Learned estimates of DFT results.

When Au(111) deposited on SrMg2Bi2(10-11) is calculated with ML-r2SCAN+rVV10 (remark: this method failed a lab check), the interface separation energy is 1.24 J m⁻². We ran ML-r2SCAN+rVV10 on AlInAs2(100) [zincblende (110)] deposited on SrCl2(110) (remark: this method failed a lab check) and found that its interface separation energy is 0.62 J m⁻².